Surrogate-model predictions

ML-estimated r2SCAN+rVV10 predicts that Fm-3m Ni(100) on Fm-3m PbSe(100) (remark: this method failed a lab check: work of separation) has a work of separation W$_{sep}$ of 1.97 J m⁻².